ML estimates for real and hypothetical materials (not simulated directly):

La2WO5(O2) in Pnma, #62 | ML-r2SCAN+rVV10 | bulk modulus 110 GPa
Ba6YZn18Ge10C in Pnma | ML-r²SCAN (remark: without LO-TO splitting) | top optical phonon 364 cm-1